## Ni–Fe–B glass (67 at.% Ni, 22 at.% Fe and 11 at.% B)
ML-r²SCAN results
remark: a learned potential made the glass
formation energy per atom (E_form): 0.0 eV/atom

## W5N6 (space group P63/mcm), (10-10) surface
ML-r²SCAN results
electron work function: 4.6 eV